ML-r²SCAN+rVV10 predicts that LaB6(111) (calcium hexaboride type) with a Cr(110) overlayer (remark: this method failed a lab check) has a reversible work per unit area to separate the interface into two free surfaces of 2.96 J m⁻².
ML-r²SCAN+rVV10 predicts that VN(001) (rock salt type) with an Al3Sc(111) overlayer (remark: this method failed a lab check) has a reversible work per unit area to separate the interface into two free surfaces of 1.66 J m⁻².
ML-r²SCAN+rVV10 predicts that CuPd(110) on B-ended ZrB2(0001) (aluminium diboride structure) (remark: this method failed a lab check) has a reversible work per unit area to separate the interface into two free surfaces of 4.35 J m⁻².
ML-r²SCAN+rVV10 gives Ni(001) on CaZrO3(001) (orthorhombic perovskite structure) (remark: this method failed a lab check) a reversible work per unit area to separate the interface into two free surfaces of 1.74 J m⁻².